Machine-learning estimates, not calculations

Formula  Theory  Ideal work of separation (W_sep) [J/m2]
fcc rhodium(111)/cubic TiRu(100)  surrogate r2SCAN+rVV10  5.71